# Predictions of a model fitted to DFT (not calculations)

Y8Ge3PS4 [R-3m]; ML-r2SCAN+rVV10; density of states at the Fermi level 0.170 per eV per atom
monoclinic Sc5Fe2As3P [P2]; ML-OFR2; density of states at the Fermi level 0.473 per eV per atom
cubic FePt6Cu [Fm-3m]; ML-r2SCAN meta-GGA; density of states at the Fermi level 0.81 per eV per atom
tetragonal NiRhPtZn [I-4m2]; ML-r2SCAN meta-GGA; density of states at the Fermi level 0.478 per eV per atom
Ca2Pt2In3 [C2/m]; ML-r2SCAN meta-GGA; density of states at the Fermi level 0.377 per eV per atom
monoclinic HfSc3CuAs2 [Pc]; ML-r2SCAN meta-GGA; density of states at the Fermi level 0.61 per eV per atom
monoclinic AlZn8Cu2 [C2/m]; ML-r2SCAN meta-GGA; density of states at the Fermi level 0.241 per eV per atom
hexagonal MgNb2B6 [P6/mmm]; ML-r2SCAN meta-GGA; density of states at the Fermi level 0.142 per eV per atom
ZrSc3MoCN2 [P-1]; ML-r2SCAN meta-GGA; density of states at the Fermi level 0.345 per eV per atom
RuNi3 [Cmmm]; ML-r2SCAN meta-GGA; density of states at the Fermi level 1.16 per eV per atom
monoclinic RuRh2PdGa4 [P2/m]; ML-r2SCAN meta-GGA; density of states at the Fermi level 0.337 per eV per atom
rhombohedral Sc3MgC4 [R-3m]; ML-r2SCAN meta-GGA; density of states at the Fermi level 0.317 per eV per atom